Surrogate-model predictions (not first-principles results).

Crystal  Symmetry  Method  Predicted electronic band gap [eV]
Ba1 La4 S5  C2/m  ML-r2SCAN+rVV10  0.00